Task: estimate the ML model of a dielectric-dependent hybrid+SOC result for β-Al0.75Ga1.25O3/β-Al0.5In0.25Ga1.25O3 on β-Al1.5In0.5O3(−201) (remark: this method failed a lab check).
Answer: conduction-band edge of the second layer above that of the first layer -0.27 eV